Output of a DFT surrogate for possibly hypothetical materials (not calculations):

Q: What does ML-r²SCAN give for a Pt₃Pb contact on CdTe(001)?
A: The interfacial energy is 0.23 J/m2.